Estimates from a network trained on simulations for materials that may not exist.

ML-r2SCAN+rVV10 gives Zr16C33H51 glass (mass density 1.772 g cm⁻³) (remark: a learned potential made the glass) an elastic modulus (E) of 86 GPa.